Predictions of a model fitted to DFT (not first-principles results).

[ML-HSE06 + spin-orbit coupling] In0.25Al0.75As0.6875P0.3125/Al0.5Ga0.5As heterojunction, coherently strained to (001)-oriented In0.75Al0.25As (remark: this method failed a lab check): conduction band lineup (Al0.5Ga0.5As measured from In0.25Al0.75As0.6875P0.3125) = 0.00 eV
[ML-r2SCAN] Mg3AlN3 (P21/c), (10-1) face, from the bulk band edges: ionization energy = 4.18 eV
[ML-r2SCAN] crystalline AlZr on amorphous ZrO2 with 2 O/nm² between them (remark: a learned potential made the glass; this method failed a lab check): effective workfunction Φ_eff = 3.61 eV
[ML-r²SCAN+rVV10 with HSE06 band edges] hexagonal MoS2(0001)/rhombohedral Ga2O3(10-11) stack, fit 3: valence band lineup (MoS2 measured from Ga2O3) = 3.11 eV
[ML-r²SCAN+rVV10] RhBi6 (R-3m), (01-12) surface: surface energy σ = 0.47 J/m2
[ML-r²SCAN+U] HfNiO3 (R-3), (10-14) face, from the bulk band edges: ionization energy = 7.13 eV
[ML-r²SCAN+rVV10] Ca3Ge2Br12 (C2/m): ΔH_f = -1.49 eV atom⁻¹
[ML-HSE06] Cs7Ti8O20 (P21/m): estimated E_gap = 0.96 eV
[ML-r2SCAN] CaAg/BeTe(110) metal-semiconductor junction: interfacial energy γ = -1.52 J/m2
[ML-r²SCANh] BaGa2O4 (P21/m): ΔH_f = -2.40 eV atom⁻¹
[ML-r2SCAN] GdSc3S6 (P21/m), (30-1) face, from the bulk band edges: ionization energy = 6.26 eV
[ML-r2SCAN] Ca2RuO5 (C2) (remark: without LO-TO splitting): highest optical phonon frequency at Γ = 781 1/cm